Estimated by a model fitted to DFT

formula, symmetry, case, theory, migration barrier [eV]
GaP (gallium monophosphide), -, "N_i diffusion, singly negative", surrogate DFT (r2SCAN), 1.42
SiC, P63mc, "Mo migration by the interstitial mechanism, 4H, charge +3", ML-estimated hybrid DFT (HSE06), 2.84